Se3SiZn(010) surface (C2221, No. 20) / ML-r2SCAN+rVV10 / surface energy γ: 0.49 J m-2
PbPdZr(111) surface (F-43m, No. 216) / ML-r2SCAN / surface energy γ: 1.54 J m-2
AlAu2Cu2GaHf2(114) surface (P-4m2, No. 115) / ML-r2SCAN / surface energy γ: 1.61 J m-2
Cs4S7Sb4Te(0001) surface (R3m, No. 160) / ML-r2SCAN+rVV10 / surface energy γ: 0.25 J m-2